{"compound": "Tl2NpF6", "space_group": "P-31m", "method": "ML-r2SCAN meta-GGA", "magnetic moment [μB/atom]": 0.32}
{"compound": "MgLa4Ta2O12", "space_group": "P-1", "method": "ML-r2SCAN+U", "magnetic moment [μB/atom]": 0.00}